rhombohedral Ce₃ZrO₈ (space group R-3, no. 148) was studied in ML-HSE06, where its predicted band gap equals 3.52 eV.
Within ML-HSE06, orthorhombic SnAu₂C₃O₁₁ (space group Imma, no. 74) is found to have a predicted band gap of 3.13 eV.
Within ML-HSE06, rhombohedral Cu₆Ca₃As₄Se₁₂ (space group R3, no. 146) is found to have a predicted band gap of 1.53 eV.
La2Co4Si3SnMo2 (space group P21/m) was studied in ML-HSE06, where its predicted band gap equals 0.00 eV.
Within ML-HSE06, triclinic SrBi₆O₄(PO₄)₄ (space group P-1, no. 2) is found to have a predicted band gap of 5.05 eV.
BiCu16P8Al7Te32 (space group P-4) was studied in ML-HSEsol, where its predicted band gap equals 0.68 eV.
tetragonal Ba₅CoI₄ (space group I4/m, no. 87) was studied in ML-HSE06, where its predicted band gap equals 0.07 eV.
Within ML-HSE06, monoclinic Gd₁₂Nb₃VO₂₈ (space group C2/m, no. 12) is found to have a predicted band gap of 3.49 eV.
Within ML-GW (G₀W₀@r²SCAN), YBi7Au8S24 (space group Pm) is found to have a predicted band gap of 1.16 eV.
AgNi5Se8 (space group F-43m) was studied in ML-HSE06, where its predicted band gap equals 0.00 eV.
Within ML-HSE06, Cs2SnAs2O6 (space group P-3m1) is found to have a predicted band gap of 3.91 eV.
monoclinic Ca₂Mn₃O₈ (space group C2/m, no. 12) was studied in ML-HSE06, where its predicted band gap equals 3.42 eV.
cubic MgAu₂O₄ (space group I-43m, no. 217) was studied in ML-HSE06, where its predicted band gap equals 3.14 eV.
Within ML-HSE06, monoclinic BaNi₇Ge₈F₈ (space group C2/m, no. 12) is found to have a predicted band gap of 0.00 eV.
tetragonal CsAsH₄BrNO₂ (space group P4₃2₁2, no. 96) was studied in ML-HSE06, where its predicted band gap equals 5.04 eV.
Within ML-HSE06, Gd3Al4Fe2Au3O18 (space group P2/m) is found to have a predicted band gap of 2.98 eV.